Learned estimates of DFT results for possibly hypothetical materials:

Q: What does ML-r²SCAN give for Ta$_{2}$Co$_{3}$Al intermetallic (space group R-3m, No. 166)?
A: The shear modulus μ is 104 GPa.

Task: estimate the ML-r2SCAN+rVV10 result for yttrium nickel tin sulfide (YNi$_{5}$Sn$_{2}$S$_{6}$) (space group I-4, No. 82).
Answer: shear modulus μ 32.9 GPa